Task: estimate the ML-r2SCAN+rVV10 shifted to the HSE06 gap result for Fr3B2Pb6WIO16 (P2_1/m).
Answer: direct absorption at 589 nm 0 per μm

Task: estimate the ML-r2SCAN+rVV10 result for TaNaCs2Te4 (Cm).
Answer: gap slope with pressure -90 meV/GPa

Task: estimate the ML-r2SCAN result for TeW3SeS3O20 (Cc).
Answer: hydrostatic bulk modulus 38 GPa

Q: What does ML-r2SCAN give for BaSrAlGe (F-43m) (remark: probably metallic, and in good metals electrons carry most of the heat)?
A: The minimum lattice thermal conductivity is 0.44 W/(m K).

Task: estimate the ML-r2SCAN result for Cu3BiO4 (Pm-3n).
Answer: interband ε2 (0.75 eV) 7

Task: estimate the ML-r2SCAN+rVV10 result for Rb3ScLa2Se6 (C2/m).
Answer: gap slope with pressure -37 meV/GPa

Task: estimate the ML-r2SCAN with HSE06's shift result for amorphous Si-La-Al-O (cation ratio Si:La:Al = 38:31:31) (remark: a learned potential made the glass; this method failed a lab check).
Answer: refractive index at 633 nm 1.73

Q: What does ML-r2SCAN give for AgTa8 (I4/mmm)?
A: The reflectance (450 nm) is 49 %.